# Machine-learning estimates

When La3Pd3Bi4 (I-43d, #220) is calculated with ML-r²SCAN+rVV10, the D(EF) with spin-orbit interaction is 0.83 per eV per atom.
We ran ML-r²SCAN shifted to the HSE06 gap on Cs4Au2O (P-3m1, #164) and found that its estimated energy difference ΔE (absorption onset minus band gap) is 0.203 eV.
When Mg5In5CuAu6 (P4/mmm) is calculated with ML-r2SCAN, the ρλ product along the least favorable axis is 11.9 ×10⁻¹⁶ Ω m².
We ran ML-r2SCAN on Y2MgNi3Al4 (P-4m2, #115) and found that its R(650 nm) is 58.6 %.
We ran ML-r2SCAN on Rh2IrGe4 (C2/m, #12) and found that its spin polarization P of the electric current is 18 %.
We ran ML-r2SCAN on Ta10Ga6N (I-42m, #121) and found that its hyperbolic window width is 0.000 eV.
When Rb3LaY2S6 (C2/m, #12) is calculated with ML-HSE06, the estimated Eg^dir is 3.68 eV.
We ran ML-r²SCAN+U on Tb2Co(SO4)2(TeO3)2 (P-1, #2) (evaluated at temperature T = 300 K) and found that its frequency at 50% cumulative lattice thermal conductivity is 41.9 1/cm.